Estimated by a model fitted to DFT

Task: estimate the ML-estimated HSE06 result for C on F's site next to N on F's site in fluorite CaF2.
Answer: stabilization energy of the pair in C_F(+5) + N_F(+2) → C_F–N_F(+7) -1.26 eV

Task: estimate the surrogate HSE06 result for W(i)(+2) in SnO2 (rutile).
Answer: long-range migration barrier 1.71 eV

Q: What does ML-predicted HSE06 give for a copper interstitial beside a scandium atom occupying a silicon site in hafnon, HfSiO4?
A: The binding energy (positive if they attract) (Sc_Si(-1) + Cu_i(-1) → Sc_Si–Cu_i(-2)) is 0.2 eV.

Q: What does surrogate HSE06 give for the N interstitial with the Si interstitial as its nearest neighbour in diamond cubic Si [Fd-3m]?
A: The reaction energy gain for N_i(0) + Si_i(+1) → N_i–Si_i(+1) is 3.5 eV.

Q: What does ML-HSE06 give for substitutional S on the C site with a single I atom replacing C as its nearest neighbour in cubic diamond (C) (remark: shallow levels aren't counted)?
A: The -1/-2 level below the conduction band minimum is 0.19 eV.

Q: What does ML-predicted HSE06 give for a single Zn atom replacing Ge next to substitutional N on the Ge site in α-Ge?
A: The energy lowering upon pairing, N_Ge(+1) + Zn_Ge(-2) → N_Ge–Zn_Ge(-1) is 1.41 eV.

Task: estimate the estimated HSE06 result for the Cl_C-Zn_Si complex in 4H-SiC (remark: shallow levels aren't counted).
Answer: ε(+1/0) above the valence band maximum 2.46 eV

Task: estimate the ML-predicted HSE06 result for interstitial Cu next to interstitial vanadium (V, which isn't a vacancy) in monoclinic HfO2 [P21/c] (remark: shallow levels aren't counted).
Answer: E(+4/+3) - E_VBM 2.31 eV

Task: estimate the estimated HSE06 result for the As-on-O substitution as a nearest neighbour of Cl substituting for O in β-Ga2O3 (remark: shallow levels aren't counted).
Answer: +6/+4 thermodynamic level (from VBM) 0.79 eV

Task: estimate the ML-estimated r2SCAN result for I_Si with a neighbouring V_Si in TiSi2 (C54).
Answer: hopping barrier for long-range diffusion 1.28 eV

Q: What does estimated HSE06 give for the 1NN complex of Na occupying one Ce site with Zn at a site normally held by Ce in fluorite CeO2?
A: The neutral binding energy is 1.22 eV.

Task: estimate the estimated HSE06 result for tellurium substituting for arsenic next to a Cu_i interstitial in zinc-blende AlAs.
Answer: binding energy (positive if they attract) (Fermi level at the valence band's top) -0.32 eV

Task: estimate the surrogate HSE06 result for the nearest-neighbour configuration of one Ba atom in place of a host Cd atom and Y substituting for Cd in zinc-blende CdTe [F-43m].
Answer: fixed-charge binding energy (q = +1) 0 eV

Q: What does surrogate HSE06 give for Cl on O's site next to Si on Al's site in θ-Al2O3?
A: The binding energy evaluated at the conduction band's bottom is 1.09 eV.

Task: estimate the ML-predicted HSE06 result for Cl on interstitial sites in the +3 charge state in LaAlO3 (rhombohedral).
Answer: migration barrier 2.1 eV

Q: What does surrogate HSE06 give for a complex of Ga in place of one N atom and N at an O site in sinoite (Si2N2O) (remark: shallow levels aren't counted)?
A: The -1/-2 ionization level above the VBM is 4.98 eV.

Task: estimate the surrogate HSE06 result for one Mo atom in place of a host Ge atom and the O vacancy on neighbouring sites in quartz-type GeO2.
Answer: binding energy of the complex formed via Mo_Ge(+1) + v_O(0) → Mo_Ge–v_O(+1) 0.84 eV

Task: estimate the estimated HSE06 result for the Cu_i defect adjacent to one Mg atom in place of a host Ti atom in tetragonal SrTiO3 (remark: shallow levels aren't counted).
Answer: transition level above valence band (+2/0) 0.64 eV

Q: What does surrogate HSE06 give for Ga at a Zn site next to a N_i interstitial in wurtzite ZnO [P63mc]?
A: The binding energy of the +1 complex is 0.13 eV.

Q: What does ML-predicted r2SCAN give for diffusing I interstitials, q = -1 in zinc-blende InP?
A: The long-range migration barrier is 0.93 eV.

Task: estimate the estimated HSE06 result for a complex of a F interstitial and an extra, interstitial Ga atom in wurtzite GaN [P63mc] (remark: shallow levels aren't counted).
Answer: ε(+2/0) − E_V 2.57 eV

Task: estimate the ML-estimated HSE06 result for a complex of antimony in place of one zirconium atom and an O_i interstitial in monoclinic ZrO2 (remark: shallow levels aren't counted).
Answer: +1/-1 level relative to the VBM 2.15 eV

Task: estimate the surrogate HSE06 result for a complex of a Ga_O substitution and niobium replacing an indium atom in bixbyite In2O3 [Ia-3].
Answer: binding energy for all-neutral constituents 1.97 eV

Task: estimate the estimated r2SCAN result for the Br interstitial with charge +1 in SiO2 [P3221] (α-quartz).
Answer: diffusion barrier 0.63 eV

Task: estimate the estimated HSE06 result for C on Ga's site next to Ga on Sb's site in GaSb-I.
Answer: complex binding energy with E_F at the conduction band's bottom 0.79 eV

Q: What does surrogate HSE06 give for one Li atom in an interstitial position next to interstitial H in β-Si3N4 (remark: shallow levels aren't counted)?
A: The ε(+2/0) − E_V is 2.33 eV.

Q: What does ML-HSE06 give for C on Al's site next to Na on Al's site in wurtzite AlN (remark: shallow levels aren't counted)?
A: The position of the +2/+1 level above the VBM is 0.26 eV.

Task: estimate the surrogate r2SCAN result for migration of interstitial Au in Y2O3 [Ia-3] (bixbyite, charge +3).
Answer: migration barrier 1.41 eV

Q: What does ML-HSE06 give for the first-neighbour pair formed by Cr at an interstitial site and substitutional As on the Si site in zinc-blende SiGe [F-43m] (an ordered alloy) (remark: shallow levels aren't counted)?
A: The distance of the +1/0 level below the conduction band is 0.14 eV.

Q: What does surrogate HSE06 give for the first-neighbour pair formed by the Cr interstitial and F at an interstitial site in In0.5Ga0.5As, with In and Ga in alternate (001) planes (the real alloy is mostly random)?
A: The Fermi-level-dependent binding energy at the valence band's top is 0.63 eV.

Q: What does surrogate HSE06 give for Be substituting for Si in the first coordination shell of one Ge atom in place of a host Si atom in zircon (ZrSiO4)?
A: The binding energy (positive if they attract) (Be_Si(-2) + Ge_Si(-2) → Be_Si–Ge_Si(-4)) is -0.93 eV.

Task: estimate the ML-predicted HSE06 result for Ta on the Zr site beside a Re_Hf substitution in Hf0.5Zr0.5O2 in hafnia's polar orthorhombic form, with Hf and Zr in alternate (001) planes.
Answer: defect-pair binding energy for Re_Hf(-3) + Ta_Zr(0) → Re_Hf–Ta_Zr(-3) 0.49 eV